Predictions of a model fitted to DFT for possibly hypothetical materials (not simulated directly).

ML-HSE06 run on NaZnInMoN4 (Pc) finished: estimated band gap = 2.90 eV
ML-r2SCAN+rVV10 run on Rh(111)/1L InSe finished: unrelaxed work of separation = 1.19 J/m²
ML-HSE06 + SOC run on In0.125Al0.875As0.8125Sb0.1875–MgSe0.5S0.5 heterointerface, pseudomorphic on In0.375Al0.625As(001) (remark: this method failed a lab check) finished: hole barrier from the first layer into the second = 2.04 eV
an ML model of the study of a defect (r2SCAN, against HSE06's band edges) run on In4GeS4 (Pa-3), substitutional O impurity at the Ge site (O_Ge) (remark: further charges may be stable) finished: defect's formation energy in mid-gap, under the growth that favours it = 2.39 eV
ML-r2SCAN with HSE06 band edges run on Ca2GeO4 (I4/mmm), substitutional N impurity at the Ge site (N_Ge) (remark: further charges may be stable) finished: transition level above valence band (0/-1) = 2.52 eV
ML-HSE06 run on W2PbO8 (Pmn2_1) finished: electronic permittivity = 4.67
ML-r2SCAN+rVV10, quasi-harmonic to first order run on Sc3InTe (Pm-3m) finished: mean linear thermal expansion at 300 K by r2SCAN = 12.4 10⁻⁶/K
ML-r2SCAN+rVV10 run on ordered FeSe1.5S0.5 (P2_1) finished: formation energy = -0.38 eV/atom